Y7Mg7Ni2P14Pt17 (P4/mmm) / ML-r2SCAN / incompressibility: 144 GPa